Machine-learning estimates for possibly hypothetical materials.

NbO(AsO4) (P4/n), niobium-site titanium (TiNb) by ML-r²SCAN with HSE06 band edges (remark: further charges may be stable) → charge-state transition level (-1/0) referenced to the VBM 1.52 eV
SrCa3SiN4 (I4_1/a), silicon-site boron (BSi) by ML-r²SCAN with HSE06 band edges (remark: further charges may be stable) → charge-state transition level (-1/0) referenced to the VBM 0.98 eV
Lu3AlO6 (Cmc2_1), lutetium-site titanium (TiLu) by ML-DD-RSH-CAM (remark: further charges may be stable) → charge-state transition level (-1/0) referenced to the VBM 6.24 eV
Ag3BO3 (R-3c), silver-site vacancy (VAg) by ML-r²SCAN with HSE06 band edges (remark: further charges may be stable) → charge-state transition level (-1/0) referenced to the VBM 0.77 eV
MgBeSe2 (P2/m), selenium-site oxygen (OSe) by ML-r²SCAN with HSE06 band edges (remark: further charges may be stable) → charge-state transition level (-1/0) referenced to the VBM 3.03 eV
Y2W3O12 (Pbcn), yttrium-site magnesium (MgY) by ML-r²SCAN with HSE06 band edges (remark: further charges may be stable) → charge-state transition level (-1/0) referenced to the VBM 1.61 eV
Sr3P6O6N8 (P-3), nitrogen-site silicon (SiN) by ML-HSE06 (remark: further charges may be stable) → charge-state transition level (-1/0) referenced to the VBM 3.07 eV
Sr17CaO19 (Fm-3m), calcium-site lithium (LiCa) by ML-r2SCAN (remark: further charges may be stable) → charge-state transition level (-1/0) referenced to the VBM 0.64 eV
InSbO3 (P-43m), oxygen-site vacancy (VO) by ML-HSE06 (remark: further charges may be stable) → charge-state transition level (-1/0) referenced to the VBM 3.16 eV
Sn7GeSO14 (P-1), Sn on O's site by ML-r²SCAN+rVV10 with HSE06 band edges (remark: further charges may be stable) → charge-state transition level (-1/0) referenced to the VBM 1.45 eV
Ba2AcAg5S6 (C2/m), barium-on-actinium antisite defect (BaAc) by ML-HSE06 (remark: further charges may be stable) → charge-state transition level (-1/0) referenced to the VBM 0.04 eV
TlPt2Se3 (P-3m1), selenium-site oxygen (OSe) by ML-r²SCAN with HSE06 band edges (remark: further charges may be stable) → charge-state transition level (-1/0) referenced to the VBM 0.97 eV
BaGeTeO6 (P-6c2), germanium-site gallium (GaGe) by ML-r²SCAN with HSE06 band edges (remark: further charges may be stable) → charge-state transition level (-1/0) referenced to the VBM 1.75 eV
WS2 (R3m), sulfur-on-tungsten antisite defect (SW) by ML-HSE06 (remark: further charges may be stable) → charge-state transition level (-1/0) referenced to the VBM 0.79 eV
Hg2BeTe3 (Cmc2_1), mercury-site lithium (LiHg) by ML-r²SCAN+rVV10 with HSE06 band edges (remark: further charges may be stable) → charge-state transition level (-1/0) referenced to the VBM 0.00 eV
Na5GeAs3 (P2_1/c), arsenic-site carbon (CAs) by ML-HSE06 (remark: further charges may be stable) → charge-state transition level (-1/0) referenced to the VBM 0.63 eV
B6H12O2 (P-1), hydrogen-site vacancy (VH) by ML-HSE06 (remark: further charges may be stable) → charge-state transition level (-1/0) referenced to the VBM 5.81 eV
La3KSnSe7 (P63), Fe on La's site by ML-HSE06 (remark: further charges may be stable) → charge-state transition level (-1/0) referenced to the VBM 0.73 eV
MgSc4Te3N2O11 (P2_1), oxygen-site bromine (BrO) by ML-HSE06 (remark: further charges may be stable) → charge-state transition level (-1/0) referenced to the VBM 2.56 eV
Li4GeO4 (Cmcm), oxygen-site carbon (CO) by ML-r²SCAN with HSE06 band edges (remark: further charges may be stable) → charge-state transition level (-1/0) referenced to the VBM 4.11 eV
K5LiIn2NHS5 (P1), interstitial S by ML-r²SCAN with HSE06 band edges (remark: further charges may be stable) → charge-state transition level (-1/0) referenced to the VBM 2.15 eV
YBi2Ga3Se6 (C2/m), interstitial H by ML-HSE06 (remark: further charges may be stable) → charge-state transition level (-1/0) referenced to the VBM 0.27 eV
ordered Mg0.75Zn0.25O (P-43m), oxygen-site nitrogen (NO) by ML-HSE06 (remark: further charges may be stable) → charge-state transition level (-1/0) referenced to the VBM 2.75 eV
La2MgZnSe5 (Cmc2_1), zinc-site lithium (LiZn) by ML-HSE06 (remark: further charges may be stable) → charge-state transition level (-1/0) referenced to the VBM 0.08 eV
SnO2 (P4_2/mnm), tin-site nickel (NiSn) by ML-HSE06 (remark: further charges may be stable) → charge-state transition level (-1/0) referenced to the VBM 1.39 eV
SrClF (P4/nmm), hydrogen at an interstitial site (H(i)) by ML-r²SCAN with HSE06 band edges (remark: further charges may be stable) → charge-state transition level (-1/0) referenced to the VBM 4.71 eV
MgAl4P4S (R3m), phosphorus-site tin (SnP) by ML-DD-RSH-CAM (remark: further charges may be stable) → charge-state transition level (-1/0) referenced to the VBM 1.58 eV
ErBi2O4Cl (P4/mmm), chlorine-site sulfur (SCl) by ML-r²SCAN with HSE06 band edges (remark: further charges may be stable; 4f levels left out) → charge-state transition level (-1/0) referenced to the VBM 1.05 eV
NaPrO2 (P2_1/c), oxygen-site vacancy (VO) by ML-r²SCAN with HSE06 band edges (remark: further charges may be stable; 4f levels left out) → charge-state transition level (-1/0) referenced to the VBM 4.67 eV
BaWO4-II, oxygen-site platinum (PtO) by ML-r²SCAN with HSE06 band edges (remark: further charges may be stable) → charge-state transition level (-1/0) referenced to the VBM 3.49 eV
Ca3ZrSi2O9 (P2_1/c), zirconium-site yttrium (YZr) by ML-r²SCAN with HSE06 band edges (remark: further charges may be stable) → charge-state transition level (-1/0) referenced to the VBM 1.38 eV
Rb2Na14Pb3O14 (Immm), rubidium-site vacancy (VRb) by ML-DD-RSH-CAM (remark: further charges may be stable) → charge-state transition level (-1/0) referenced to the VBM 2.03 eV